{"compound": "Ca₂Zr₇O₁₅", "space_group": "P2₁/m", "system": "neutral O vacancy defect, O-rich regime", "method": "ML-r2SCAN", "defect formation energy [eV]": 6.05}